A fitted model's guesses for known or invented materials (not first-principles results):

## Ag$_4$Cu$_3$Pd$_9$ [C222]
ML-r²SCAN results
plasma frequency: 4.9 eV

## Te$_4$TiW [P2$_1$/m], (20$\bar{1}$) facet
ML-r²SCAN+rVV10 results
surface energy: 0.2 J/m²

## HfNb$_2$Ta$_4$ [Ama2]
ML-r²SCAN results
plasma frequency: 3.6 eV

## Cu$_3$In$_6$S$_{18}$Sc$_4$Zr$_2$ [R3m]
ML-PBEsol + SOC results
phonon-limited resistivity at 300 K: 103 μΩ cm

## Bi$_2$CaHfO$_6$ [R3], Sn$_{\mathrm{Hf}}$ center, in the growth that favours it most
ML-r²SCAN with HSE06 band edges results
remark: further charges may be stable
formation energy with Fermi level in mid gap: 0.2 eV

## amorphous In$_{0.83}$Hf$_{0.17}$O$_{1.58}$
ML-r²SCAN+rVV10 results
remark: a learned potential made the glass
Young's modulus: 113 GPa

## Bi$_7$Te [R$\bar{3}$m]
ML-HSE06 results
predicted band gap: 0.0 eV

## Mn$_5$Ni$_6$Zn [Immm], (010) facet
ML-r²SCAN results
work function: 4.3 eV

## amorphous Ge33Si15Te29Se23
an ML model of a learned potential results
density: 4.5 g/cm³

## AgInTe2 [I-42d], Mg on In's site
ML-r²SCAN+rVV10 with HSE06 band edges results
remark: further charges may be stable
transition level above valence band (0/-1): 0.0 eV

## Mo$_5$Nb [Cmmm], (100) facet
ML-r²SCAN+rVV10 results
work function: 4.6 eV

## Li3CaSi4O8 [P-6c2], (11-20) surface, from the bulk band edges
ML-HSE06 results
ionization energy: 4.6 eV

## InGaSb (18.75% In)/AlAsP (18.75% P) heterojunction grown on AlAs$_{0.9375}$P$_{0.0625}$(001)
ML-HSE06 + SOC results
remark: this method failed a lab check
electron barrier from the first layer into the second: 0.0 eV

## C$_2$Cl$_9$Gd$_5$ [Fmm2]
ML-r²SCAN+rVV10 results
formation energy: -2.2 eV per atom

## S-doped Ta at 750 K
ML-r²SCAN results
free energy of segregation to grain boundaries: -2.3 eV

## amorphous silicon aluminum titanium oxynitride (Si$_{0.65}$Al$_{0.28}$Ti$_{0.07}$O$_{0.892}$N$_{0.646}$)
ML-r²SCAN with HSE06's shift results
remark: a learned potential made the glass; this method failed a lab check
predicted Tauc gap: 3.7 eV

## Ag$_3$SnZn [P2$_1$/m], (21$\bar{1}$) facet
ML-RPBE results
adsorption energy of H by RPBE: 0.4 eV

## Ge3Se7 [C2221]
ML-HSE06 results
electronic permittivity: 6.0

## CrO$_4$Zn [P2$_1$/c], (001) facet
ML-r²SCAN results
ionization energy: 8.2 eV

## Se$_7$Si$_2$SrTl$_4$ [Cmcm], Ga$_{\mathrm{Si}}$ center
ML-HSE06 results
remark: further charges may be stable
transition level above valence band (0/-1): 0.1 eV

## AlInP$_2$(100) [P$\bar{4}$m2] [zincblende (110)]/4H SiC(10$\bar{1}$0) interface
ML-r²SCAN+rVV10 with HSE06 band edges results
valence offset (film less substrate): 0.5 eV

## amorphous Si10Te59S31
ML-r²SCAN+rVV10 results
remark: a learned potential made the glass
density: 4.5 g/cm³

## amorphous zirconium magnesium yttrium oxynitride (Zr$_{0.83}$Mg$_{0.1}$Y$_{0.07}$O$_{1.573}$N$_{0.194}$)
ML-r²SCAN+rVV10 results
remark: a learned potential made the glass
formation energy: -3.4 eV/atom

## amorphous Si93Mg7 oxynitride with 39% N
ML-r²SCAN+rVV10 results
remark: a learned potential made the glass
Young's modulus: 137 GPa